Estimated by a model fitted to DFT

We ran surrogate r2SCAN+rVV10 on orthorhombic NiSi(001) on a chalcopyrite CaGeN2(110) substrate (remark: this method failed a lab check: work of separation) and found that its work of separation is 2.4 J m-2. When chalcopyrite CaGeN2(001) on a tetragonal ThOS(001) substrate is calculated with surrogate r2SCAN+rVV10, the work of separation is 1.4 J m-2.